Estimated by a model fitted to DFT

m-HfO2, complex of a calcium atom occupying a hafnium site and rhenium at a hafnium site by ML-HSE06 => complex binding energy for total charge 0 1.14 eV